ML-HSE predicts that orthorhombic Pb<sub>2</sub>YGe in Cmcm has an estimated band gap of 0.00 eV.

ML-r²SCAN predicts that hexagonal PbCO<sub>3</sub> (10-11) in P6<sub>3</sub>mc (from the bulk band edges) has an ionization potential of 6.19 eV.

ML-r2SCAN and r2SCAN+rVV10 predicts that triclinic Zn<sub>3</sub>Al<sub>3</sub>ScGe<sub>2</sub>As<sub>6</sub> in P-1 has a static dielectric constant κ of 19.8.

ML-r2SCAN+rVV10 with HSE06 band edges gives Re(0001) on LaInO3(010) (orthorhombic perovskite structure) an n-type barrier height of 1.55 eV.

ML-r2SCAN with hybrid band edges gives the a-Zn<sub>0.8</sub>B<sub>0.2</sub>O<sub>1.1</sub>/gallium nitride interface (remark: a learned potential made the glass; this method failed a lab check) an electron injection barrier of 0.25 eV.

ML-r2SCAN+rVV10 gives a vanadium(110)/tantalum monoboride (101) (CrB type) stack (remark: this method failed a lab check) a reversible work per unit area to separate the interface into two free surfaces of 5.09 J m-2.

ML-r2SCAN and r2SCAN+rVV10 gives tetragonal GaCuBr<sub>4</sub> in I-4 an ion-clamped dielectric constant of 3.90.

ML-rev-vdW-DF2 gives hexagonal GeSb<sub>2</sub>S in P6/mmm an estimated band gap of 0.00 eV.

ML-r²SCAN gives a single iron impurity atom in face-centered cubic Ag an enthalpy of dissolution of the solute from its elemental form of 1.23 eV.

ML-r2SCAN+rVV10 gives Sr(111) on Na2O(110) (antifluorite structure) (remark: this method failed a lab check) a reversible work per unit area to separate the interface into two free surfaces of 0.91 J m-2.

ML-r2SCAN with HSE06's shift predicts that a-Hf-Zr-Si-O (cation ratio Hf:Zr:Si = 59:32:9) (remark: a learned potential made the glass; this method failed a lab check) has an estimated Tauc optical gap of 5.33 eV.

ML-r²SCAN gives orthorhombic Ta<sub>2</sub>BaO<sub>6</sub> in Amm2 a bulk modulus B of 162 GPa.